Estimated by a model fitted to DFT

estimated r2SCAN+rVV10 predicts that a cubic NbC(100)/hexagonal Mg(0001) stack has a work per unit area to separate the interface into two free surfaces of 1.54 J/m^2. estimated r2SCAN+rVV10 predicts that Mg(0001)/CaSnO3(001) (remark: this method failed a lab check: a work of adhesion's change between two substrates) has a reversible work per unit area to separate the interface into two free surfaces of 3.11 J/m^2.